Estimates, from a fitted model

For each compound: ML-estimated average atomic volume [Å^3]; ML-estimated room-temperature thermal conductivity [W/mK]; ML-estimated compression modulus [GPa]; ML-estimated Debye temperature [K]
B5F2H4Hf is 10.77 3.93 36 339
Y3TlC is 23.1 2.68 90 340
AgBr6Cl3Cs2Dy2 is 33.4 0.338 18 130
ErGaMg is 22.0 2.66 68 332
Al2CoFeO6 is 9.40 7.3 200 698
BaNi2O2 is 15.30 9.1 90 298
H3KN2Sr is 14.76 2.64 27 310
C5H6OBr2Te is 14.34 1.43 10 179
CrN4Na7 is 14.90 3.33 51 421
Ag4CaP2 is 18.56 14.3 73 222
CaCd1.8Ga0.2 is 25.4 21.6 43 226
Cl4HoRb (space group P32, #145) is 31.3 0.90 18 167
AlO3S3Sm3 is 17.37 2.28 110 359
Ge16Ho11Li12 is 18.77 8.8 71 334
CuEr2RbSe4 (space group Cmcm, #63) is 25.6 1.30 50 219
CoCrSe4 is 18.53 2.56 68 299